ML estimates (not simulated directly):

According to ML-r2SCAN+rVV10, Ba2AgBiTe (P63/mmc) (remark: without LO-TO splitting) has a highest-frequency Γ mode without LO–TO splitting of 143 1/cm.
At the ML-r2SCAN+rVV10 level, triclinic TaSc3YGeTe4 (P1, no. 1) shows a plasma energy ħω_p of 1.93 eV.